Surrogate-model predictions

When hexagonal Ti (10-10)/tetragonal Co2B (211) is calculated with ML-predicted r²SCAN+rVV10, the work of interfacial separation is 5.3 J/m².

We ran ML-predicted r²SCAN+rVV10 on orthorhombic Ti6Ge5 (010)/fcc Pt (100) and found that its work of interfacial separation is 4.9 J/m².

When P42/mmc PtS(100) on R-3m Ge4As2Te7(0001) is calculated with ML-predicted r²SCAN+rVV10, the work of interfacial separation is 1.1 J/m².

When cubic Cu3Au (110)/B2 VTc (111) is calculated with ML-predicted r²SCAN+rVV10, the work of interfacial separation is 4.2 J/m².

When tetragonal Hf3Si2 (111)/tetragonal K2PtCl4 (111) is calculated with ML-predicted r²SCAN+rVV10 (remark: this method failed a lab check: work of separation), the work of interfacial separation is 2.4 J/m².

When P-3m1 Ta2C(01-11) on P63/mmc Ru(10-11) is calculated with ML-predicted r²SCAN+rVV10, the work of interfacial separation is 5.1 J/m².

We ran ML-predicted r²SCAN+rVV10 on Zr (0001) on a V-terminated A15-structured V3Si (111) substrate (remark: this method has passed no lab check, and failed one on pairs that react) and found that its work of separation (WoS) is 4.1 J/m².

We ran ML-predicted r²SCAN+rVV10 on orthorhombic AuSn4 (001)/hcp Tl (10-11) and found that its work of interfacial separation is 0.9 J/m².

When CsCl-type PrHg (100)/tetragonal MoSi2 (110) is calculated with ML-predicted r²SCAN+rVV10, the work of interfacial separation is 2.9 J/m².

We ran ML-predicted r²SCAN+rVV10 on hexagonal HfB2 (10-11)/chalcopyrite CuAlTe2 (110) (remark: this method failed a lab check: work of separation) and found that its work of interfacial separation is 1.5 J/m².

We ran ML-predicted r²SCAN+rVV10 on Pt(111) on N-ended TaN(10−12) (tungsten carbide structure) (remark: this method has passed no lab check, and failed one on pairs that react) and found that its work of separation (WoS) is 2.5 J/m².

We ran ML-predicted r²SCAN+rVV10 on Pd (111) on a rock salt-structured TaC (001) substrate (remark: this method has passed no lab check, and failed one on pairs that react) and found that its work of separation (WoS) is 3.3 J/m².

When orthorhombic PtF4 (100)/rhombohedral Ga2O3 (01-12) is calculated with ML-predicted r²SCAN+rVV10, the work of interfacial separation is 1.3 J/m².

When CsCl-type HoHg (110)/trigonal Sb2Te (0001) is calculated with ML-predicted r²SCAN+rVV10, the work of interfacial separation is 1.5 J/m².

We ran ML-predicted r²SCAN+rVV10 on I41md NbP(103) on I4/mmm BaO2(001) (remark: this method failed a lab check: work of separation) and found that its work of interfacial separation is 0.7 J/m².

We ran ML-predicted r²SCAN+rVV10 on TiSi2 (001) (Cmcm)/rhombohedral RbSmO2 (10-11) (remark: this method failed a lab check: work of separation) and found that its work of interfacial separation is 0.9 J/m².

When orthorhombic YSi (111)/hexagonal Zr5Al3C (10-10) is calculated with ML-predicted r²SCAN+rVV10, the work of interfacial separation is 2.5 J/m².

We ran ML-predicted r²SCAN+rVV10 on trigonal SrMg2As2 (10-11)/tetragonal HfO2 (001) and found that its work of interfacial separation is 0.8 J/m².

We ran ML-predicted r²SCAN+rVV10 on Im-3m Cr(100) on P42/mnm SnO2(101) (remark: this method failed a lab check: work of separation) and found that its work of interfacial separation is 4.5 J/m².

We ran ML-predicted r²SCAN+rVV10 on K(110) on Ti-ended Ti2AlC(0001) (211 MAX structure) (remark: this method has passed no lab check, and failed one on pairs that react) and found that its work of separation (WoS) is 0.9 J/m².

When fcc Rh (110)/perovskite Ti3AlC (111) is calculated with ML-predicted r²SCAN+rVV10, the work of interfacial separation is 5.9 J/m².

We ran ML-predicted r²SCAN+rVV10 on orthorhombic ZrSi (001)/hexagonal MgB2 (10-10) and found that its work of interfacial separation is 3.8 J/m².

We ran ML-predicted r²SCAN+rVV10 on orthorhombic IrSi (011)/CsCl-type LiTl (100) and found that its work of interfacial separation is 2.1 J/m².

We ran ML-predicted r²SCAN+rVV10 on Mg (0001) on an ilmenite-structured ZnTiO3 (10−14) substrate (remark: this method failed a lab check: a work of adhesion's change between two substrates) and found that its work of separation (WoS) is 1.2 J/m².